ML-HSE06 + spin-orbit coupling predicts that the Si1−xGex (x = 0.53125)/Si1−xGex (x = 0.03125) heterojunction grown on Si0.5Ge0.5(001) (remark: this method failed a lab check) has an E_v(Si0.46875Ge0.53125) - E_v(Si0.96875Ge0.03125) of 0.28 eV. ML-HSE06 + spin-orbit coupling predicts that the ZnS0.0625Se0.875Te0.0625/ZnSe heterojunction grown on GaAs(110) (remark: this method failed a lab check) has an E_v(ZnS0.0625Se0.875Te0.0625) - E_v(ZnSe) of 0.12 eV. ML-HSE06 + spin-orbit coupling predicts that the CdS1−xSex (x = 0.8125)/Cd0.625Mg0.375Se0.9375Te0.0625 heterojunction grown on ZnTe(110) (remark: this method failed a lab check) has an E_v(CdS0.1875Se0.8125) - E_v(Cd0.625Mg0.375Se0.9375Te0.0625) of 0.07 eV. ML-HSE06 + spin-orbit coupling gives the In0.25Ga0.75As0.0625Sb0.9375/AlSb heterojunction grown on Zn0.25Cd0.75Se(001) (remark: this method failed a lab check) an E_v(In0.25Ga0.75As0.0625Sb0.9375) - E_v(AlSb) of 0.49 eV. ML-HSE06 + spin-orbit coupling gives the Si0.78125Ge0.1875Sn0.03125/Si1−xGex (x = 0.03125) heterojunction grown on InP(001) (remark: this method failed a lab check) an E_v(Si0.78125Ge0.1875Sn0.03125) - E_v(Si0.96875Ge0.03125) of 0.10 eV. ML-HSE06 + spin-orbit coupling predicts that the In0.25Al0.75As0.3125P0.6875/Al0.5625Ga0.4375As0.75P0.25 heterojunction grown on GaAs(001) (remark: this method failed a lab check) has an E_v(In0.25Al0.75As0.3125P0.6875) - E_v(Al0.5625Ga0.4375As0.75P0.25) of -0.31 eV. ML-HSE06 + spin-orbit coupling gives the In0.25Ga0.75As0.625P0.375/AlxGa1−xAs (x = 0.5625) heterojunction grown on GaAs(001) (remark: this method failed a lab check) an E_v(In0.25Ga0.75As0.625P0.375) - E_v(Al0.5625Ga0.4375As) of 0.20 eV. ML-HSE06 + spin-orbit coupling gives In0.0625Ga0.9375As0.125Sb0.875/GaSb on GaSb(001) (remark: this method failed a lab check) an E_v(In0.0625Ga0.9375As0.125Sb0.875) - E_v(GaSb) of -0.02 eV. ML-HSE06 + spin-orbit coupling predicts that the GaN/InxAl1−xN (x = 0.125) heterojunction grown on Al0.625Ga0.375N(0001) (remark: this method failed a lab check) has an E_v(GaN) - E_v(In0.125Al0.875N) of 0.49 eV. ML-HSE06 + spin-orbit coupling gives CdS0.0625Te0.9375/Hg0.4375Cd0.5625Te on CdTe(001) (remark: this method failed a lab check) an E_v(CdS0.0625Te0.9375) - E_v(Hg0.4375Cd0.5625Te) of -0.23 eV. ML-HSE06 + spin-orbit coupling gives the AlxGa1−xAs (x = 0.75)/Si1−xGex (x = 0.03125) heterojunction grown on Ge(001) (remark: this method failed a lab check) an E_v(Al0.75Ga0.25As) - E_v(Si0.96875Ge0.03125) of -0.36 eV. ML-HSE06 + spin-orbit coupling gives the GaAs1−xPx (x = 0.0625)/In0.0625Al0.1875Ga0.75As0.375P0.625 heterojunction grown on InP(001) (remark: this method failed a lab check) an E_v(GaAs0.9375P0.0625) - E_v(In0.0625Al0.1875Ga0.75As0.375P0.625) of 0.23 eV. ML-HSE06 + spin-orbit coupling predicts that InP/ZnS0.3125Te0.6875 on ZnS0.3125Te0.6875(001) (remark: this method failed a lab check) has an E_v(InP) - E_v(ZnS0.3125Te0.6875) of -0.23 eV. ML-HSE06 + spin-orbit coupling predicts that the In0.6875Ga0.3125As0.5Sb0.5/InP heterojunction grown on InP(001) (remark: this method failed a lab check) has an E_v(In0.6875Ga0.3125As0.5Sb0.5) - E_v(InP) of 1.07 eV. ML-HSE06 + spin-orbit coupling predicts that the Al0.5625Ga0.4375As0.6875P0.3125/InxGa1−xAs (x = 0.875) heterojunction grown on GaAs(110) (remark: this method failed a lab check) has an E_v(Al0.5625Ga0.4375As0.6875P0.3125) - E_v(In0.875Ga0.125As) of -0.77 eV. ML-HSE06 + spin-orbit coupling predicts that the AlxGa1−xAs (x = 0.4375)/AlxGa1−xAs (x = 0.375) heterojunction grown on AlAs(001) (remark: this method failed a lab check) has an E_v(Al0.4375Ga0.5625As) - E_v(Al0.375Ga0.625As) of -0.04 eV. ML-HSE06 + spin-orbit coupling predicts that the Si1−xSnx (x = 0.125)/Si1−xGex (x = 0.03125) heterojunction grown on Si0.25Ge0.75(001) (remark: this method failed a lab check) has an E_v(Si0.875Sn0.125) - E_v(Si0.96875Ge0.03125) of 0.12 eV. ML-HSE06 + spin-orbit coupling predicts that the InxAl1−xAs (x = 0.1875)/In0.375Al0.625As0.75P0.25 heterojunction grown on InP(001) (remark: this method failed a lab check) has an E_v(In0.1875Al0.8125As) - E_v(In0.375Al0.625As0.75P0.25) of 0.00 eV. ML-HSE06 + spin-orbit coupling gives the Ge/InxAl1−xAs (x = 0.25) heterojunction grown on In0.375Al0.625As(110) (remark: this method failed a lab check) an E_v(Ge) - E_v(In0.25Al0.75As) of 1.06 eV. ML-HSE06 + spin-orbit coupling predicts that the InxAl1−xAs (x = 0.5)/In0.5Al0.5As0.375P0.625 heterojunction grown on In0.25Ga0.75As(001) (remark: this method failed a lab check) has an E_v(In0.5Al0.5As) - E_v(In0.5Al0.5As0.375P0.625) of 0.34 eV. ML-HSE06 + spin-orbit coupling gives In0.1875Al0.1875Ga0.625N/Al0.875Ga0.125N on Mg0.1875Zn0.8125O(0001) (remark: this method failed a lab check) an E_v(In0.1875Al0.1875Ga0.625N) - E_v(Al0.875Ga0.125N) of 0.40 eV. ML-HSE06 + spin-orbit coupling gives the InxGa1−xSb (x = 0.0625)/GaSb heterojunction grown on GaAs(001) (remark: this method failed a lab check) an E_v(In0.0625Ga0.9375Sb) - E_v(GaSb) of 0.04 eV. ML-HSE06 + spin-orbit coupling predicts that InAs0.1875P0.8125/In0.75Ga0.25As0.8125P0.1875 on GaAs0.1875Sb0.8125(110) (remark: this method failed a lab check) has an E_v(InAs0.1875P0.8125) - E_v(In0.75Ga0.25As0.8125P0.1875) of -0.25 eV. ML-HSE06 + spin-orbit coupling predicts that the AlxGa1−xP (x = 0.8125)/AlAs1−xPx (x = 0.0625) heterojunction grown on GaAs(001) (remark: this method failed a lab check) has an E_v(Al0.8125Ga0.1875P) - E_v(AlAs0.9375P0.0625) of -0.20 eV.